Output of a DFT surrogate for possibly hypothetical materials (not first-principles results)

Compound  Symmetry  Method  Remark  Predicted least direct gap with spin-orbit coupling [eV]
monoclinic TlGa5O8  Cm  ML-HSE06 hybrid DFT  -  4.6
monoclinic Rb8Sb7AsS16  C2/c  ML-HSE06 hybrid DFT  -  2.5
monoclinic RhP2  P21/c  ML-r2SCAN meta-GGA  -  0.9
orthorhombic Ho2Te3  Fddd  ML-HSE06 hybrid DFT  4f levels left out  0.8